Machine-learning estimates, not calculations

1. Im-3m K(110) on Fm-3m BaF2(111): estimated r2SCAN+rVV10 (remark: this method failed a lab check: work of separation) work of separation 0.3 J/m²
2. Ta2AlC (0001) (P63/mmc)/Al2O3 (0001) (R-3c) interface: estimated r2SCAN+rVV10 (remark: this method failed a lab check: work of separation) work of separation 1.5 J/m²
3. PtTe2 (0001) (P-3m1)/Nb2AlC (0001) (P63/mmc) interface: estimated r2SCAN+rVV10 work of separation 2.4 J/m²
4. YSi2 (10-10) (P6/mmm)/Cu2CdSiS4 (010) (Pmn21) interface: estimated r2SCAN+rVV10 (remark: this method failed a lab check: work of separation) work of separation 0.7 J/m²
5. Ta3B2 (100) (P4/mbm)/Zr2Ni (101) (I4/mcm) interface: estimated r2SCAN+rVV10 work of separation 4.6 J/m²
6. SmRh (110) (Pm-3m)/Ca2SnO4 (101) (Pbam) interface: estimated r2SCAN+rVV10 (remark: this method failed a lab check: work of separation) work of separation 1.9 J/m²
7. Ir (110) (Fm-3m)/Sr2ZnN2 (110) (I4/mmm) interface: estimated r2SCAN+rVV10 (remark: this method failed a lab check: work of separation) work of separation 2.4 J/m²
8. SnO2 (110) (P42/mnm)/Ba2MgWO6 (110) (Fm-3m) interface: estimated r2SCAN+rVV10 work of separation 1 J/m²
9. PdGe (111) (Pnma)/Sn (101) (I41/amd) interface: estimated r2SCAN+rVV10 work of separation 1.9 J/m²
10. Zr3Te (110) (I-4)/Co (0001) (P63/mmc) interface: estimated r2SCAN+rVV10 work of separation 4.1 J/m²
11. Mo2GaC (0001) (P63/mmc)/KF (100) (Fm-3m) interface: estimated r2SCAN+rVV10 (remark: this method failed a lab check: work of separation) work of separation 0.5 J/m²
12. C2/m In2Si2O7(010) on Fm-3m CeO2(111): estimated r2SCAN+rVV10 work of separation 1.2 J/m²